Estimates, from a fitted model

# ML-estimated stiffness coefficient C11 [GPa]
Sr<sub>3</sub>YB<sub>9</sub>O<sub>18</sub>: 160
CoAl<sub>2</sub> (space group #191): 240
SrAs<sub>2</sub>Be<sub>2</sub>: 150
TaAg<sub>2</sub>F<sub>7</sub>: 59
Pd0.45Ir0.55: 410
Sn<sub>0.3</sub>P<sub>0.7</sub>: 100
Mg0.2Nb0.8PbO3 (space group Pm-3m): 170
Na<sub>2</sub>CaPt(PO<sub>4</sub>)<sub>2</sub>: 110
NaCoCl<sub>3</sub>: 40
V<sub>5</sub>O<sub>3</sub>: 370
Fe<sub>0.75</sub>Mn<sub>0.25</sub>: 190
F: 6.3
Nb<sub>7.5</sub>Fe<sub>5.5</sub>: 290
Fe<sub>0.6</sub>V<sub>0.4</sub>: 240
Fe<sub>2.925</sub>Ca<sub>0.081</sub>Mg<sub>0.0635</sub>Sr<sub>0.0055</sub>Al<sub>1.9</sub>Si<sub>3</sub>O<sub>12</sub>: 300
Ca<sub>3</sub>CoSb<sub>2</sub>O<sub>9</sub> (space group #194): 220
Fe<sub>0.3</sub>Mn<sub>0.7</sub>Pt (space group #123): 290
Y<sub>0.04</sub>Yb<sub>0.96</sub>: 27
SmRhSn<sub>5</sub>: 130
RbBa0.94Mn0.06F3: 71
Si0.981Fe0.019O2: 90
Pd<sub>0.06</sub>Ru<sub>0.94</sub>S<sub>1.95</sub>: 370
NbScPd: 200
Rb<sub>0.05</sub>Na<sub>0.95</sub>Br: 40